# Machine-learning estimates for possibly hypothetical materials (not simulated directly)

cubic Y2O3 (Ia-3), O-site Si (SiO) / ML-r²SCAN with HSE06 band edges (remark: further charges may be stable) / ε(0/-) − Ev 3.9 eV
C2/m Ni3Sn4(001) on Fm-3m MgS(100) / ML-r²SCAN+rVV10 with HSE06 band edges (remark: this method failed a lab check) / Schottky barrier to the conduction band 1.5 eV
Ga0.16In0.15Se0.63S0.06 glass / ML-r²SCAN with HSE06's shift (remark: a learned potential made the glass; this method failed a lab check) / predicted Tauc gap energy ET 1.4 eV
Ga(010) coating on BaO-terminated BaSnO3(001) / ML-r²SCAN+rVV10 (remark: this method failed a lab check) / work of separation (WoS) 0.8 J m-2
orthorhombic Mg2SnSiN4 (Pmn21), N-site Ge (GeN) / ML-DD-RSH-CAM (remark: further charges may be stable) / ε(0/-) − Ev 3.0 eV
tetragonal Zn6Ga2Pt3Au3 (I4/m) / ML-DFT (r2SCAN) / formation energy from the elements -0.4 eV atom⁻¹
TiN(001) coating on tetragonal zirconia-type HfO2(101) / ML-r²SCAN+rVV10 with HSE06 band edges / Schottky barrier to the conduction band 1.6 eV
Zn0.11Te0.56S0.33 glass / ML-r²SCAN+rVV10 (remark: a learned potential made the glass) / mass per unit volume 4.8 g/cc